Machine-learning estimates, not calculations

C2/c Nb2O5(001) on P-3m1 Li2CeP2(10-11)
functional: estimated r²SCAN+rVV10
interfacial work of separation: 0.6 J/m^2

M-LiTa$_3$O$_8$(110) on top of SiO$_2$(001) [P4$_1$2$_1$2]
functional: estimated r²SCAN+rVV10
interfacial work of separation: 1.9 J/m^2

tetragonal W$_2$B(001) on top of cubic SrTiO$_3$(100)
functional: estimated r²SCAN+rVV10
remark: this method failed a lab check: work of separation
interfacial work of separation: 4 J/m^2

inverse perovskite Ti$_3$AlN(110) on top of monoclinic CuAl(001)
functional: estimated r²SCAN+rVV10
interfacial work of separation: 3.9 J/m^2

hexagonal Pm(0001) on top of cubic ZnTe(100)
functional: estimated r²SCAN+rVV10
remark: this method failed a lab check: work of separation
interfacial work of separation: 1.9 J/m^2

CuZn(110)/W$_2$B(101) interface
functional: estimated r²SCAN+rVV10
remark: this method has passed no lab check, and failed one on pairs that react
interfacial work of separation: 3.7 J/m^2

Fm-3m Cu(111) on Ccce AuSn4(001)
functional: estimated r²SCAN+rVV10
interfacial work of separation: 1.9 J/m^2

cubic YP(100) on top of tetragonal NbAs(001)
functional: estimated r²SCAN+rVV10
interfacial work of separation: 2.7 J/m^2

pyrochlore Bi$_2$Ru$_2$O$_7$(111) on top of monoclinic SrSiO$_3$(10$\bar{1}$)
functional: estimated r²SCAN+rVV10
remark: this method failed a lab check: work of separation
interfacial work of separation: 1.1 J/m^2

cubic PtAl(100) on top of B2 SmRh(100)
functional: estimated r²SCAN+rVV10
interfacial work of separation: 3.8 J/m^2

P63/mmc Mo2GaC(0001) on Pm-3m TiIr3(110)
functional: estimated r²SCAN+rVV10
interfacial work of separation: 5.8 J/m^2

hexagonal Mo$_2$GaC(0001) on top of cubic Ir(111)
functional: estimated r²SCAN+rVV10
interfacial work of separation: 6 J/m^2

Ti(0001)/V-ended V$_3$Si(001) interface
functional: estimated r²SCAN+rVV10
remark: this method has passed no lab check, and failed one on pairs that react
interfacial work of separation: 4.4 J/m^2

Ni(111)/BaF$_2$(110) interface
functional: estimated r²SCAN+rVV10
remark: this method failed a lab check: a work of adhesion's change between two substrates
interfacial work of separation: 0.5 J/m^2

trigonal Ti$_2$O(0001) on top of tetragonal GeO$_2$(101)
functional: estimated r²SCAN+rVV10
remark: this method failed a lab check: work of separation
interfacial work of separation: 6.9 J/m^2

tetragonal TaAs(103) on top of trigonal AgScSe$_2$(10$\bar{1}$0)
functional: estimated r²SCAN+rVV10
remark: this method failed a lab check: work of separation
interfacial work of separation: 0.6 J/m^2